ML estimates for materials that may not exist (not first-principles results).

[ML-HSE06] orthorhombic BiMg2O2(AsO4) in No. 63, (0 1 0) surface plane, from the bulk band edges: ionization potential = 7.7 eV
[ML-DD-RSH-CAM with spin-orbit coupling] orthorhombic GeAs2S in No. 31: predicted band gap = 1.0 eV
[ML-r2SCAN+rVV10] monoclinic PtSbTe in No. 12: shear modulus = 25 GPa
[ML-HSE06] TlAgSe in P21/m, As on Se's site (remark: further charges may be stable): transition level above valence band (0/-1) = 0.1 eV
[an ML model of a dielectric-dependent hybrid + SOC] junction between Sr0.5Ca0.5SnO3 and BaTiO3 on Ba0.5Sr0.5TiO3(001) (remark: this method failed a lab check): hole barrier from the first layer into the second = -1.1 eV
[ML-r²SCAN] orthorhombic ordered CuIn0.5Al0.5Se2 in No. 36: predicted band gap = 0.5 eV
[ML-r2SCAN+U] monazite-type plutonium(III) phosphate, 300 K: isotopically pure lattice thermal conductivity = 3.0 W/(m K)
[ML-r²SCAN] Gd2Sc2Bi2O9 in P63mc: formation energy = -2.9 eV/atom
[ML-r2SCAN+rVV10 with HSE06 band edges] AgScSe2 (10-12)/InGaSb2 (100) [zincblende (110)] interface: valence offset (film less substrate) = -0.6 eV
[ML-r2SCAN+U] triclinic Ca2Cr2O7 in No. 2: electron effective mass = 7 m_e
[ML-r²SCAN] rhombohedral Li24Ti6Cr2Cu3Mo3Ir in No. 160: formation energy = 0.0 eV/atom
[ML-r²SCAN] tetragonal YSbSi3 in No. 107 (remark: without LO-TO splitting): highest zone-center phonon = 379 cm-1
[ML-HSE06] Sr3NdF9 in P4mm (remark: 4f levels left out): predicted band gap = 8.8 eV
[ML-r2SCANh] monoclinic LiZn7C8O8N8 in No. 8: predicted band gap = 2.7 eV
[ML-r2SCAN+rVV10 with HSE06 band edges] Ga2SbAs in I-42d, As vacancy, in the growth that favours it most (remark: further charges may be stable): formation energy with Fermi level in mid gap = 2.4 eV
[ML-r²SCAN] CsHf6Zr3N12 in P31m: formation energy = -1.7 eV/atom
[ML-r²SCAN] tetragonal Ga4SnSb2Se in No. 121: predicted band gap = 0.3 eV
[ML-HSE06] Ag4HgSe4 in R-3m: predicted band gap = 0.0 eV
[ML-DD-RSH-CAM] monoclinic Sr3Ga2As4 in No. 15, arsenic monovacancy (V_As) (remark: further charges may be stable): transition level above valence band (0/-1) = 0.8 eV
[ML-r2SCAN+rVV10] bilayer of PbSe (remark: this method failed a lab check): work of separation = 0.36 J/m²
[ML-r2SCAN+rVV10] glassy Ti0.81Si0.12Nb0.07O2.04 (remark: a learned potential made the glass): formation energy = -3.2 eV/atom
[ML-r²SCAN] orthorhombic SrFeO2(1 1 1) slab in No. 63: surface energy = 0.8 J/m2
[ML-r2SCAN with HSE06 band edges] ZnO (10-10) covered by ScIn3 (remark: this method failed a lab check): electron barrier = -0.3 eV
[ML-r²SCAN] CsNaAu2 in Pnma, (100) surface: work function = 2.2 eV
[ML-r²SCAN] tetragonal Ca2YZn2 in No. 127: formation energy = -0.2 eV/atom
[ML-r2SCAN+rVV10] Na (110) on top of Sn-ended CaSnO3 (010) (remark: this method failed a lab check): work of separation = 1.6 J/m²
[ML-r2SCAN+rVV10 with HSE06 band edges] monolayer HfS2 on Td-WTe2 (remark: this method failed a lab check): electron barrier = 0.2 eV
[an ML model of a dielectric-dependent hybrid + SOC] junction between BaSn0.75Ti0.25O3 and Sr0.5Pb0.5HfO3 on Sr0.5Pb0.5ZrO3(001) (remark: this method failed a lab check): hole barrier from the first layer into the second = -1.0 eV
[ML-r²SCAN] melt-quenched amorphous Fe0.8Co0.16La0.04 (remark: a learned potential made the glass): density = 7.7 g/cm³
[ML-r²SCAN] orthorhombic Ba2Ti3MoIr4 in No. 63: plasma frequency = 2.6 eV
[ML-r²SCAN] orthorhombic MgMn3Al12BMo(1 5 1) slab in No. 63: work function = 4.2 eV
[ML-HSE06 + SOC] junction between MgS0.9375Se0.0625 and Al0.6875Ga0.3125As0.5625P0.4375 on GaAs(110) (remark: this method failed a lab check): electron barrier from the first layer into the second = -0.2 eV